Predictions of a model fitted to DFT for real and hypothetical materials (not first-principles results).

Calculations on KHfTi2Nb2N5 (Cm) with ML-DFT-r2SCAN yield a bulk modulus of 191 GPa. With ML-r2SCAN+rVV10, we obtain for C18H6Se3 (P21) a mean electron effective mass of 3.7 m_e. With ML-DFT-r2SCAN, we obtain for the (130) surface of RbYZnS3 (Cmcm) a surface energy of 0.40 J/m2. Calculations on CdF2(111)/B6O(01-12) with ML-r2SCAN+rVV10 (remark: this method failed a lab check) yield a work of separation of 2.21 J/m². Calculations on an AgNbO3/AgTaO3 heterostructure, pseudomorphic on KNb0.5Sb0.5O3(001) with an ML model of a dielectric-dependent hybrid + SOC (remark: this method failed a lab check) yield an electron barrier from the first layer into the second of 0.78 eV. Calculations on NiV3P6Te2O24 (P1) with ML-r2SCAN+U yield a bulk modulus of 67 GPa. With ML-DFT-r2SCAN, we obtain for Pm5AlHfO12 (No. 55) (remark: 4f levels left out) a predicted band gap of 1.20 eV. Calculations on the point defect V_Se^0 in HgPt2Se3 (No. 14) (under selenium-rich conditions) with ML-r2SCAN+rVV10 yield a formation energy of 2.48 eV. Calculations on LaIn6Bi (No. 65) with ML-DFT-r2SCAN yield a plasma frequency of 5.36 eV. Calculations on V25O32 (C2) with ML-DFT-r2SCAN yield a predicted band gap of 0.05 eV. Calculations on SnV2(PTe4)3 (No. 5) with ML-DFT-HSE06 yield a predicted band gap of 0.16 eV. Calculations on Mo2TeIrO8 (No. 65) with ML-DFT-r2SCAN yield a formation energy of -1.48 eV/atom. With ML-DFT-PBEsol, we obtain for TaFe4Si (No. 187) a predicted band gap of 0.00 eV. Calculations on Y3Rh4Zn4 (No. 71) with ML-DFT-r2SCAN yield a plasma frequency of 3.63 eV. Calculations on Ti5ZnTe (No. 123) with ML-PBEsol + SOC yield a phonon-limited resistivity at 300 K of 95 μΩ cm. With ML-r2SCAN+rVV10 with HSE06 band edges, we obtain for the interface between Mo(110) and rock salt-structured KBr(110) an electron barrier of 1.47 eV. With ML-DFT-r2SCAN, we obtain for CaTa4Se8 (No. 166) a formation energy of -1.11 eV/atom. With an ML model of a learned potential, we obtain for amorphous Si-Ti-Al-La-O (cation ratio Si:Ti:Al:La = 41:24:18:17) a density of 3.51 g/cm³. With ML-r2SCAN+rVV10, we obtain for amorphous Zr-Si-Ta-O (cation ratio Zr:Si:Ta = 79:12:9) (remark: a learned potential made the glass) a formation energy of -3.52 eV/atom. Calculations on the interface between Cu(001) and M′-fergusonite-structured YTaO4(010) with ML-r2SCAN+rVV10 with HSE06 band edges yield an electron barrier of 1.03 eV. With ML-DFT-r2SCAN, we obtain for Bi6Se (No. 166) a formation energy of -0.06 eV/atom. Calculations on a SrHfO3/Ba0.5Pb0.5Zr0.5Ge0.5O3 heterostructure, pseudomorphic on KTaO3(001) with an ML model of a dielectric-dependent hybrid + SOC (remark: this method failed a lab check) yield a hole barrier from the first layer into the second of -0.96 eV. With ML-DFT-r2SCAN, we obtain for Hf4Ti8Al33Si3 (No. 139) a bulk modulus of 117 GPa. Calculations on a dilute solid solution of copper in Mn (No. 217) with ML-DFT-r2SCAN yield a heat of solution from its element of -0.11 eV. Calculations on TlAgTe(001) on an As2Te3(001) substrate with ML-r2SCAN+rVV10 with HSE06 band edges yield a valence offset (film less substrate) of 0.15 eV. Calculations on amorphous Mo-W (49 at.% W, balance Mo) with ML-DFT-r2SCAN (remark: a learned potential made the glass; the modulus is about 15% above a fully relaxed glass's) yield a Young's modulus of 203 GPa. Calculations on a β-Al0.75In0.5Ga0.75O3/β-Al0.75Ga1.25O3 heterostructure, pseudomorphic on β-Al0.5In0.25Ga1.25O3(010) with an ML model of a dielectric-dependent hybrid + SOC (remark: this method failed a lab check) yield an electron barrier from the first layer into the second of 0.77 eV. With ML-r2SCAN+rVV10 with HSE06 band edges, we obtain for the interface between CuAu(101) and rhombohedral perovskite-structured LaAlO3(10−14) an electron barrier of 1.84 eV. Calculations on Ba4Ga2WMoO12 (No. 5) with ML-r2SCAN+U yield a hole mass of 6.1 m_e. With ML-r2SCAN+rVV10 with HSE06 band edges, we obtain for Ta2O5(100) contacted by Ca(100) (remark: this method failed a lab check) an electron barrier of 0.28 eV. With ML-DFT-r2SCAN, we obtain for YMnInS3 (Pnma) an electronic permittivity of 7.73. Calculations on the DyZnAs2 (010) surface (No. 62) with ML-DFT-r2SCAN yield a surface energy of 0.81 J/m2.